Estimates, from a fitted model

ML-estimated heat of formation [eV per atom]
K3FeF6 -2.9
PdPb -0.36
SmOF -4.2
K$_7$Zn$_2$O$_6$ -1.5
Mn$_4$Mo$_{11}$ 0.01
Eu$_2$Ge$_2$O$_7$ -2.7
Ge$_2$IF$_3$ -1.7
RbCo$_2$AsF$_{10}$ -2.4
ZrCl$_{0.87}$Br$_2$ -1.8
Lu$_6$Mo$_3$W$_2$S$_{20}$ -1.4
Er$_2$Al$_3$ -0.52
Eu$_2$Ni$_3$Cl$_{12}$ -1.6
Au2Si -0.05
Na3Cu3Cl7.8Br0.2OH -1.2
Bi$_2$Sn$_2$S$_5$ -0.44
monoclinic V$_2$PdS$_6$ (C2/m) -0.74
LaSClO3 -2.5
MnTi5 -0.05
cubic Cu$_{0.94}$Sr$_{0.06}$O (Fm$\bar{3}$m) -0.9
Fe3Au 0.08
Li3AgS2 -1.2
TeS$_3$ 0.00
CsZrFeICl$_6$ -1.8
TaCu$_2$ -0.01
BaGeSe3 (P-1) -1.2
BeNNa (F-43m) -0.73
BaAlGeO$_4$F -3.1
Mo1.95Pt2.05 -0.30
In$_2$SiPbCO$_8$ -2.0
Li$_{0.375}$Na$_{0.375}$CoO$_2$ -1.6
PdRu 0.07
monoclinic CsAuBr4 (P21/c, monoclinic) -0.9